Estimated by a model fitted to DFT

We ran surrogate HSE06 on C at a site normally held by Zr directly beside substitutional Si on the Hf site in Hf0.5Zr0.5O2 in hafnia's polar orthorhombic form, with Hf and Zr in alternate (001) planes and found that its binding energy (positive if they attract) (C_Zr(0) + Si_Hf(0) → C_Zr–Si_Hf(0)) is 1.11 eV.

When Na on Hf's site next to Ti on Hf's site in HfO2 (Pca21) is calculated with surrogate HSE06, the binding energy (Fermi level at the conduction band's bottom) is -0.89 eV.

We ran ML-estimated HSE06 on Na at an interstitial site in the first coordination shell of one Cl atom in place of a host S atom in 2H-MoS2 (P63/mmc) (remark: shallow levels aren't counted) and found that its thermodynamic +1/0 level above the valence band is 1.32 eV.

We ran surrogate HSE06 on substitutional F on the C sublattice beside B replacing a Si atom in 4H-SiC (P63mc) (remark: shallow levels aren't counted) and found that its transition level for +1/0 relative to the VBM is 1.9 eV.

We ran ML-predicted HSE06 on interstitial F next to interstitial Ga in wurtzite GaN and found that its binding energy for all-neutral constituents is 3.63 eV.

We ran ML-estimated HSE06 on Sb on Al's site next to a vacancy of Al in α-Al2O3 (remark: shallow levels aren't counted) and found that its transition level above valence band (+3/+2) is 0.06 eV.

We ran ML-r2SCAN on H on the Ta site paired with a Ta vacancy in Ta (bcc) and found that its rate-limiting migration barrier is 0.77 eV.

We ran estimated HSE06 on Sb on the In sublattice immediately neighbouring Zn occupying one In site in bixbyite In2O3 (Ia-3) and found that its binding energy (positive if they attract) (Sb_In(+2) + Zn_In(-1) → Sb_In–Zn_In(+1)) is 0.92 eV.

When a complex of the C_i defect and K on the B sublattice at nearest-neighbour separation in h-BN (P63/mmc) is calculated with ML-HSE06 (remark: shallow levels aren't counted), the ε(-1/-2) referenced to the valence band edge is 4.39 eV.

We ran ML-HSE06 on interstitial Co next to interstitial K in anatase TiO2 and found that its complex binding energy for total charge +4 is -0.18 eV.

When N at a Ge site next to a Li_i interstitial in germanium is calculated with ML-predicted HSE06, the binding energy for E_F pinned at the valence band's top is 0.3 eV.

When the K-on-Si substitution adjacent to C substituting for Si in beta-Si3N4 (P63/m) is calculated with estimated HSE06, the energy lowering upon pairing, C_Si(0) + K_Si(-3) → C_Si–K_Si(-3) is 1.6 eV.